Ta5Ir4Pd (P4/mmm) by ML-DFT-r2SCAN => E_f -0.57 eV/atom
PtAl2 (Fm-3m), neutral Al vacancy, Al-rich by ML-DFT-r2SCAN => E_f 2.47 eV
Ba(110)/VB(111) interface by ML-r2SCAN+rVV10 (remark: this method failed a lab check) => ideal work of separation 2.03 J/m^2
Ni2B/InP(001) Schottky contact by ML-DFT-r2SCAN => interface energy 0.96 J/m^2
Ag5 Al2 Lu1 (Immm) by ML-DFT-r2SCAN => E_f -0.12 eV/atom
Cr1 O6 Sr1 Te1 (Cc), at 300 K by ML-DFT-r2SCAN => lattice contribution to thermal conductivity in the isotopically pure limit 4.3 W/mK
Ag2 Te4 W1 (I-42m) by ML-DFT-r2SCAN => ion-clamped dielectric constant 10.2
Mn2 Ni3 O12 Sr3 (I41/a), at 300 K by ML-r2SCAN+U => lattice contribution to thermal conductivity in the isotopically pure limit 4.2 W/mK
Hg3Zn(OH)6Cl2 (P-3m1) by ML-r2SCAN+rVV10 => mh 2.65 m_e
Pm-3m LaMg(110) on R-3m Ge4As2Te7(0001) by ML-r2SCAN+rVV10 (remark: this method failed a lab check) => ideal work of separation 1.59 J/m^2
Se2 Te1 Y2 (R-3m) by ML-DFT-r2SCAN => isotope-pure κph at T = 300 K, averaged over directions (BTE, r2SCAN) 4.1 W/mK
C10H6N2O4 (P-1) by ML-r2SCAN+rVV10 => estimated Eg 2.05 eV
La2SiO5(010) grown on Ba2CaWO6(001), coincidence cell 3 by ML-r2SCAN+rVV10 with HSE06 band edges => Ev(La2SiO5) - Ev(Ba2CaWO6) -0.13 eV
Ga4 N5 Y1 (P-4m2) by ML-DFT-HSE06 => estimated Eg 2.03 eV
fcc Sn, dilute In impurity by ML-DFT-r2SCAN => solution enthalpy referenced to the pure solute element 0.22 eV
P63/mcm Zr5Ge3(10-10) on R-3 CaPdF6(01-12) by ML-r2SCAN+rVV10 with HSE06 band edges (remark: this method failed a lab check) => n-type barrier height 1.02 eV
β-Al0.75In0.5Ga0.75O3/β-Al0.25In0.25Ga1.5O3 on β-Ga2O3(−201) by an ML model of a dielectric-dependent hybrid + spin-orbit coupling (remark: this method failed a lab check) => Ec(β-Al0.25In0.25Ga1.5O3) - Ec(β-Al0.75In0.5Ga0.75O3) -0.09 eV
B2 ThAs by ML-r2SCAN+rVV10 => G 50 GPa
Ac1 Ba2 O6 Ta1 (R-3) by ML-DFT-r2SCAN => estimated Eg 4.31 eV
ordered Hf0.5Ti0.5Zn (Fm-3m) by ML-DFT-r2SCAN => estimated Eg 0.00 eV
a-S39Te24Se22Sb15 by ML-r2SCAN+D3 (remark: a learned potential made the glass) => estimated electronic gap not counting tail states 1.14 eV
BaCeAsP (F-43m), temperature: 300 by ML-r2SCAN+rVV10 => isotope-pure κph at T = 300 K, averaged over directions (BTE, r2SCAN) 7.5 W/mK
Hg1 Ir4 O14 Tl3 (R-3m) by ML-DFT-r2SCAN => E_f -0.87 eV/atom
a-B2O3-SiO2-CaO (34.2 mol% B2O3 and 29.5 mol% CaO, balance SiO2) by ML-DFT-r2SCAN (remark: a learned potential made the glass) => static relative permittivity 5.92